| compound | symmetry | theory | remark | ω_max(Γ) [cm⁻¹] |
|---|---|---|---|---|
| BeMgGe₂P₄ | I4̄ | ML-r²SCAN | without LO-TO splitting | 499 |